Surrogate-model predictions

monoclinic HfO2 (P21/c), Sc substituting for Hf as a nearest neighbour of a single Ta atom replacing Hf / ML-HSE06 (remark: shallow levels aren't counted) / (+1/0) level measured from the valence band maximum 0.34 eV